compound  symmetry  system  method  work function Φ [eV]
Ti2CuSi2  P4/mbm  (210)-oriented surface  ML-r²SCAN  4.40
La2TaO2  I4/mmm  (105)-oriented surface  ML-r²SCAN  2.46